Estimated by a model fitted to DFT

[ML-predicted HSE06] 3C-SiC, B_Si-Fe_i pair (remark: shallow levels aren't counted): distance of the +2/+1 level below the conduction band = 2.07 eV
[surrogate HSE06] diamond-cubic Ge [Fd-3m], substitutional Al on the Ge site and an interstitial Ge atom on neighbouring sites: pair binding energy for a Fermi level at the conduction band's bottom = 0.65 eV
[ML-predicted HSE06] zinc-blende GaAs [F-43m], oxygen at an arsenic site paired with interstitial lithium: energy released by the reaction O_As(+1) + Li_i(+1) → O_As–Li_i(+2) = -0.14 eV
[estimated HSE06] fluorite CaF2, nickel in place of one calcium atom beside substitutional magnesium on the calcium sublattice: E_B (neutral) = 0.21 eV
[ML-HSE06] SiGe, ordered as zinc blende (the real alloy is random), 1NN complex of the V_Ge defect with a single I atom replacing Ge (remark: shallow levels aren't counted): 0/-1 thermodynamic level (from VBM) = 0.86 eV
[estimated HSE06] zinc-blende CdTe, N_Te-O_i pair: reaction energy gain for N_Te(-1) + O_i(0) → N_Te–O_i(-1) = 0.43 eV
[ML-estimated HSE06] MgO [Fm-3m], Fe_int(+1), rock-salt: migration energy = 0.41 eV
[surrogate r2SCAN] ZrO2, Zn_Zr–V_Zr complex carrying total charge -6, monoclinic: hopping barrier for long-range diffusion = 2.07 eV
[surrogate HSE06] alpha-quartz SiO2 [P3221], Na_Si-Sn_Si complex: energy lowering upon pairing, Na_Si(+1) + Sn_Si(0) → Na_Si–Sn_Si(+1) = 0.95 eV
[ML-HSE06] wurtzite AlN, As_N-Ge_Al pair (remark: shallow levels aren't counted): +2/+1 ionization level above the VBM = 0.55 eV
[ML-estimated r2SCAN] Si2N2O [Cmc21], migration of interstitial C, orthorhombic, charge -2: activation energy for migration = 2.12 eV
[estimated HSE06] β-Ga2O3, Ni substituting for Ga beside substitutional As on the O sublattice (remark: shallow levels aren't counted): transition level above valence band (0/-1) = 2.97 eV
[ML-r2SCAN] rhombohedral LaAlO3, +2 state of the interstitial S atom: migration enthalpy = 1.73 eV
[ML-estimated HSE06] crystalline InGaZnO4, with Ga and Zn ordered in rows, nearest-neighbor pair of substitutional Sc on the In sublattice and a Mn_Zn substitution (remark: shallow levels aren't counted): ε(+1/0) measured down from the conduction band edge = 1.76 eV
[surrogate HSE06] monoclinic HfO2 [P21/c], lutetium at a hafnium site paired with a nickel atom at an interstitial site (remark: shallow levels aren't counted): (+1/0) level measured from the valence band maximum = 2.5 eV
[ML-predicted r2SCAN] zinc-blende AlAs, W_i with charge +1: migration enthalpy = 1.43 eV
[estimated r2SCAN] BAs [F-43m], 0 state of Pd(i), zinc-blende: migration barrier = 1.13 eV
[surrogate r2SCAN] Cu2O, +2 state of C in interstitial configuration, cuprite: activation energy for migration = 0.97 eV
[ML-estimated HSE06] cubic Y2O3 [Ia-3], first-neighbour pair formed by the Se_O substitutional defect and N at a site normally held by O: energy released by the reaction N_O(+4) + Se_O(+2) → N_O–Se_O(+6) = -0.65 eV
[estimated HSE06] rutile (TiO2), Mg_Ti-Se_O complex (remark: shallow levels aren't counted): location of ε(+4/+2) above the valence band edge = 0.6 eV
[estimated HSE06] β-Si3N4, Ga atom occupying a Si site paired with a Ti_Si substitution: binding energy for all-neutral constituents = 0.04 eV
[estimated r2SCAN] GaP, -1 state of Au_i, zinc-blende: rate-limiting migration barrier = 0.7 eV
[ML-predicted HSE06] wurtzite GaN, one Mg atom in place of a host Ga atom next to W on the Ga sublattice: binding energy for E_F pinned at the valence band's top = 1.23 eV
[ML-predicted HSE06] hafnon, HfSiO4, complex of the Zr-on-Si substitution and a single Al atom replacing Si at nearest-neighbour separation: binding energy (positive if they attract) (Fermi level at mid-gap) = 0 eV
[estimated HSE06] cubic BN, S on N's site next to Zr on B's site (remark: shallow levels aren't counted): transition level above valence band (+1/0) = 3.94 eV
[ML-predicted HSE06] diamond cubic Si [Fd-3m], Cr interstitial beside an O atom occupying a Si site: binding energy of the complex formed via O_Si(0) + Cr_i(+1) → O_Si–Cr_i(+1) = 1.35 eV
[surrogate r2SCAN] InP [F-43m], migration of interstitial Ni, zinc-blende, charge 0: diffusion barrier = 0.74 eV
[surrogate HSE06] rutile GeO2 [P42/mnm], nearest-neighbour pair of the Sn_Ge substitutional defect and one Ni atom in an interstitial position: E_B (neutral) = 0.15 eV
[surrogate HSE06] bixbyite In2O3, Hf on In's site next to Y on In's site: reaction energy gain for Hf_In(+1) + Y_In(0) → Hf_In–Y_In(+1) = 0.07 eV
[estimated HSE06] diamond, Sn_C-Li_i complex: binding energy (positive if they attract) (between neutral defects) = 1.37 eV
[estimated HSE06] HfZrO4 [Pc], complex of Sr replacing a Hf atom and Ti replacing a Zr atom, an ordered alloy: binding energy (Fermi level at the host's own trapped hole's level) = 0.08 eV
[ML-estimated HSE06] 2H-MoS2 [P63/mmc], Fe_i interstitial beside titanium on the molybdenum site (remark: shallow levels aren't counted): transition level above valence band (0/-1) = 1.12 eV